Estimates, from a fitted model

# ML-estimated Debye temperature [K]
TmSb12Ru4: 260
Re2In5O12: 420
RuPdIn2: 270
Ge5Rh: 330
Ga3La: 290
Tb2I3: 150
ZrSnPt2: 190
Co2LuNaSe6: 210
YAl2Dy5 (I4/mmm): 200
Cu2.92Ag0.08SbSe4: 240
FeRb2Se2: 160
Ca2CuTe0.9W0.1O6: 470
NiTa3La15Ge12C2: 260
Tm3SbLa7: 160
Fe2TlSe3: 160
Ni2RbO2: 260
Ir2Na: 260
CaAu2Sn2: 160
CeGd2CdCu2Ge4: 270
Mn2.6068Fe0.0532Rh5B2: 360
Sr2Cr1.85Re0.15O6: 520
CuLi3: 290
AgSc0.15In0.85O2: 300
MgSi: 510
Nb3Ge7: 470
strontium zirconium selenide: 240
Cr3Ag2P3: 330
CsNa6Sb4: 190
CoAgBr3: 130
NbO0.2S1.8: 310
Ge0.202Si0.808Co0.495S0.495: 490
Nb2CeSi2: 350